These calculated values have been blurred a little, so none is exact.

Q: What is the approximate PBE0 (−/3−) CTL above the VBM for a gallium substitutional on aluminum next to a magnesium substitutional on aluminum (Ga_{Al}–Mg_{Al}) in sapphire (Al2O3) (remark: some electrons of Ga_Al–Mg_Al(-3) may be the host's own)? A: 8.59 eV.
The predicted (+/0) CTL above the VBM for Li on Ga's site next to Zn on Ga's site in β-Ga2O3 (C2/m) (remark: the host may rearrange around Li_Ga–Zn_Ga(+1)), using approximate HSE, is 1.0 eV.
In this work, the (+/0) CTL above the VBM for Al on Ti's site next to Mg on Ti's site in anatase TiO2 (I41/amd) (remark: the host may rearrange around Al_Ti–Mg_Ti(+1); a lower state of Al_Ti–Mg_Ti(+1) may be missing; the host may rearrange around Al_Ti–Mg_Ti(0)) at the approximate HSE level is about 1.18 eV.
For the (+/−) CTL above the VBM for a beryllium substitutional on gallium next to a cadmium substitutional on gallium (Be_{Ga}–Cd_{Ga}) in GaN (remark: the host may rearrange around Be_Ga–Cd_Ga(+1)), the approximate HSE value is about 0.7 eV.
Next is a calcium substitutional on lanthanum next to a nitrogen substitutional on oxygen (Ca_{La}–N_{O}) in rhombohedral perovskite LaAlO3, where approximate r²SCAN puts the (−/2−) CTL above the VBM at 1.76 eV.
What does approximate HSE give for the (+/0) CTL above the VBM of a substitutional aluminum impurity (Al_{C}) in cubic diamond (C)? about -0.3 eV.
The short answer is that the approximate HSE (2+/0) CTL above the VBM for an oxygen substitutional on carbon next to a silicon-on-carbon antisite defect (O_{C}–Si_{C}) in 4H-SiC (P63mc, No. 186) is about 1.56 eV.
For a system consisting of a niobium substitutional on tin next to an oxygen vacancy (Nb_{Sn}–V_{O}) in rutile SnO2, the approximate HSE (3+/+) CTL above the VBM is about 2.97 eV.
Checked the approximate HSE (2+/0) CTL above the VBM for an oxygen substitutional on arsenic next to an oxygen substitutional on arsenic (O_{As}–O_{As}) in AlAs (remark: the host may rearrange around O_As–O_As(0)) and got 1.27 eV.
The approximate r²SCAN functional places the (2+/0) CTL above the VBM for Al on Si's site next to C on N's site in Si2N2O (Cmc21) (remark: the host may rearrange around Al_Si–C_N(+2)) at about -0.20 eV.
Using approximate r²SCAN, we find that the (2+/+) CTL above the VBM for a magnesium substitutional on aluminum next to a nitrogen substitutional on oxygen (Mg_{Al}–N_{O}) in θ-Al2O3 (C2/m, No. 12) is -0.2 eV.
Checked the approximate HSE (−/2−) CTL above the VBM for a vanadium substitutional on silicon next to the hydrogen interstitial in 4H-SiC and got about 2.00 eV.
